Recall that the ML-estimated atomic volume Ω of ZnH8C4I2O2 is 13.95 Å³.
Importantly, the ML-estimated highest zone-centre phonon frequency of HoTaO3.68Cl0.32 is 100 meV.
The ML-estimated bulk modulus of Pb3MgTa2O9 is 112 GPa.
A: P2NiS5 has an ML-estimated room-temperature thermal conductivity of 5.4 W/(m K).
# room-temperature ML-estimated a-axis length for Zn2Sr2Sb2S (P63/mmc, #194)
value = '0.407 nm'
The ML-estimated stiffness coefficient C33 of Sr3Te2S lies near 76 GPa.
If I recall correctly, Ag4Ga3InCd2Se10 has an ML-estimated Debye temperature of 186 kelvin.
GaZnLa3Cl3 has an ML-estimated mean atomic volume of 27.0 Å³.